Properties predicted by machine learning for possibly hypothetical materials.

[ML-HSE06+SOC] In0.6875Ga0.3125As0.875Sb0.125/Al0.75Ga0.25As0.3125Sb0.6875 heterojunction on a (001) InAs substrate (remark: this method failed a lab check): valence band offset ΔE_v (positive if lower in Al0.75Ga0.25As0.3125Sb0.6875) = -0.01 eV
[ML-r²SCAN] crystalline MoZrN2/a-Al2O3 stack, with 7 interfacial O atoms per nm² (remark: a learned potential made the glass): rigid work of separation = 3.63 J m⁻²
[ML-r²SCAN+rVV10 with HSE06 band edges] Ti3C2Cl2/monolayer molybdenum ditelluride junction (remark: this method failed a lab check): n-SBH = 0.88 eV
[ML-r²SCAN+U] MnSn(PO4)2 (C2/m): effective hole mass = 9.6 m_0
[ML-r²SCAN with HSE06 band edges] CsAl8Cu7Se12O4 (Pmmn, no. 59), point defect V_Se, in the growth that favours it most (remark: further charges may be stable): midgap formation energy = 2.82 eV
[ML-r²SCAN+U+rVV10] ZrTi2Te4 (C2/m) (remark: without LO-TO splitting): ω_max(Γ) = 247 cm-1
[ML-r²SCAN] aluminium (I4/mmm, no. 139), dilute In solute: E_sol relative to the pure solute element = 0.79 eV
[ML-r²SCAN] Mg4V2O9 (P-3c1) (remark: without LO-TO splitting): ω_max(Γ) = 799 cm-1